{"compound": "tetragonal CuAlTe₂ (110)/tetragonal Ba₂PbO₄ (001) stack", "method": "ML-r²SCAN+rVV10", "remark": "this method failed a lab check", "work of separation [J/m²]": 0.92}
{"compound": "monoclinic CuAl (112̄)/cubic Ca₃SnO (110) stack", "method": "ML-r²SCAN+rVV10 with HSE06 band edges", "remark": "this method failed a lab check", "electron barrier [eV]": 0.60}
{"compound": "monoclinic Na₃Tm₃Mo₄W₂O₂₄", "space_group": "P2/c, No. 13", "method": "ML-HSE06 hybrid DFT", "electronic permittivity": 3.52}
{"compound": "cubic SmRh₃B", "space_group": "Pm3̄m, No. 221", "method": "ML-r2SCAN meta-GGA", "shear modulus [GPa]": 88}
{"compound": "orthorhombic AgYO₂", "space_group": "Pmna, No. 53", "method": "ML-r2SCAN meta-GGA", "hole mass [m_e]": 1.77}
{"compound": "PtTe/1L GaSe contact", "method": "ML-r²SCAN+rVV10", "unrelaxed work of separation [J/m²]": 0.28}
{"compound": "TiNbPtAl", "space_group": "Pmmm", "method": "ML-r2SCAN meta-GGA", "resistivity at 300 K [μΩ cm]": 19.9}
{"compound": "Ti₂CCl₂/1L h-BN contact", "method": "ML-r²SCAN+rVV10 with HSE06 band edges", "remark": "this method failed a lab check", "electron barrier [eV]": 3.68}